Approximate values from a learned model for materials that may not exist:

[ML-r2SCAN with HSE06 band edges] c-BN(001)/Sc3Si5 interface (remark: this method failed a lab check): barrier height Φ_Bn = 3.20 eV
[ML-r2SCAN with HSE06 band edges] Si(110)/TiN interface (remark: this method failed a lab check): barrier height Φ_Bn = 0.47 eV
[ML-r2SCAN with HSE06 band edges] ScAu on Ge(110) (remark: this method failed a lab check): barrier height Φ_Bn = 0.43 eV
[ML-r2SCAN with HSE06 band edges] Ir2Si on SiGe(001) (remark: this method failed a lab check): barrier height Φ_Bn = 0.81 eV
[ML-r2SCAN with HSE06 band edges] Ga2AsP(001)/ScAl3 interface (remark: this method failed a lab check): barrier height Φ_Bn = 0.81 eV
[ML-r2SCAN with HSE06 band edges] AlSb(110)/YS interface (remark: this method failed a lab check): barrier height Φ_Bn = 1.21 eV
[ML-r2SCAN with HSE06 band edges] β-Ga2O3(100)/ScRe2 interface (remark: this method failed a lab check): barrier height Φ_Bn = 0.16 eV
[ML-r2SCAN with HSE06 band edges] Si(110)/Pd2Ge interface (remark: this method failed a lab check): barrier height Φ_Bn = 0.58 eV
[ML-r2SCAN with HSE06 band edges] AlGaN2(0001)/YH2 interface (remark: this method failed a lab check): barrier height Φ_Bn = 0.80 eV
[ML-r2SCAN with HSE06 band edges] InGaAs2(110)/VNi2 interface (remark: this method failed a lab check): barrier height Φ_Bn = -0.17 eV
[ML-r2SCAN with HSE06 band edges] V2Ga5 on N-terminated diamond(001) (remark: this method failed a lab check): barrier height Φ_Bn = 3.26 eV
[ML-r2SCAN with HSE06 band edges] PtBi on Si(001) (remark: this method failed a lab check): barrier height Φ_Bn = 0.69 eV
[ML-r2SCAN with HSE06 band edges] Si(111)/Sc2Pt interface, with Zn segregation (remark: this method failed a lab check): barrier height Φ_Bn = 0.28 eV
[ML-r2SCAN with HSE06 band edges] β-Ga2O3(100)/PtIn2 interface (remark: this method failed a lab check): barrier height Φ_Bn = 0.48 eV
[ML-r2SCAN with HSE06 band edges] InP(001)/Y5Ge3 interface (remark: this method failed a lab check): barrier height Φ_Bn = 0.11 eV
[ML-r2SCAN with HSE06 band edges] β-Ga2O3(-201)/Zr3Ir interface (remark: this method failed a lab check): barrier height Φ_Bn = -0.24 eV